Surrogate-model predictions

estimated HSE06 run on rutile SnO2, interstitial Cr paired with the Mg_Sn substitutional defect at nearest-neighbour distance (remark: shallow levels aren't counted) finished: transition level for +1/0 relative to the VBM = 2.42 eV
surrogate HSE06 run on rutile GeO2 (P42/mnm), nearest-neighbour pair of interstitial Fe and one N atom in place of a host O atom finished: E_B (neutral) = 2.21 eV